monolayer MoSSe (S side down) on Pb(100) was studied in ML-r²SCAN+rVV10, where its unrelaxed work of separation equals 0.42 J/m². Within ML-RPBE, a (112) slab of tungsten aluminum boride (space group No. 62) is found to have an adsorption energy of N by RPBE of -1.24 eV. A N-for-O substitution in FO3TaZn (space group No. 2) was studied in ML-r²SCAN with HSE06 band edges (remark: further charges may be stable), where its transition level above valence band (0/-1) equals 2.20 eV. Within ML-DFT (r2SCAN), a (30-31) slab of CGaNbTa (space group No. 187) is found to have a surface energy of 2.30 J/m². Mo4WTe10 (space group Pm) was studied in ML-r²SCAN+rVV10, where its bulk modulus equals 39.2 GPa. A Dy-for-Ge substitution in C15Ge2Si13 (space group No. 156) was studied in ML-hybrid DFT (HSE06) (remark: further charges may be stable; 4f levels left out), where its transition level above valence band (0/-1) equals 0.57 eV. Within ML-r²SCAN+U and HSE06, CuMnO8Rb5Tb2 (space group No. 8) is found to have a static dielectric constant of 11.1. Fe9Mg2Ta (space group No. 166) was studied in ML-DFT (r2SCAN), where its predicted band gap equals 0.00 eV. amorphous S26Se74 was studied in ML-r²SCAN with HSE06's shift (remark: a learned potential made the glass; this method failed a lab check), where its predicted Tauc gap equals 1.65 eV. Within ML-DFT (r2SCAN), Li13Cu4CoAl15Se7S25 (space group P1) is found to have a predicted band gap of 0.91 eV. Na2O15Si4Sr6 (space group No. 14) was studied in ML-DFT (r2SCAN), where its predicted band gap equals 5.31 eV. The (31-3) surface of BaY2Sb2 (space group C2/c) was studied in ML-DFT (r2SCAN), where its surface energy equals 0.63 J/m². Within ML-DFT (r2SCAN), Ba3GeO6Sr (space group No. 221) is found to have a shear modulus of 52 GPa. Within ML-DFT (r2SCAN), Ba5O15ReSn3Sr (space group No. 4) (remark: without LO-TO splitting) is found to have a highest zone-center phonon frequency of 783 cm⁻¹. Within ML-RPBE, the (100) surface of Th2Ge2SiTe (space group Amm2) is found to have an adsorption energy of CO by RPBE of -0.52 eV. Within ML-r²SCAN with HSE06 band edges, a Sc-on-Cs antisite defect in CsO5Sc3 (space group No. 47) (under the most favorable growth conditions for the defect) (remark: further charges may be stable) is found to have a formation energy with Fermi level in mid gap of 0.23 eV.